Approximate values: calculated results with some random noise added.

In the case of P on Si's site next to S on O's site in alpha-quartz SiO2 (P3221), the complex binding energy (> 0 is attractive) for neutral defects from approximate hybrid DFT (HSE06) is about 0.9 eV.
Using approximate hybrid DFT (HSE06), we find that the complex binding energy (> 0 is attractive) for neutral defects for La on Hf's site next to La on Hf's site in HfO2 (Pca21) is 0.10 eV.
Based on approximate hybrid DFT (HSE06), the complex binding energy (> 0 is attractive) for neutral defects for the Zr_Al-H_i complex in sapphire (Al2O3) is estimated at 3.33 eV.
In approximate hybrid DFT (HSE06), the complex binding energy (> 0 is attractive) for neutral defects associated with the Na_Mg-Na_Mg complex in periclase (MgO) is 0.30 eV.
The value we adopt for the approximate hybrid DFT (HSE06) complex binding energy (> 0 is attractive) for neutral defects of the Ca_La-Hf_Al complex in rhombohedral LaAlO3 (R-3c) is about 5.40 eV.
[approximate hybrid DFT (HSE06)] The complex binding energy (> 0 is attractive) for neutral defects for Be on C's site next to Sn on C's site in C (Fd-3m) is 5.90 eV.
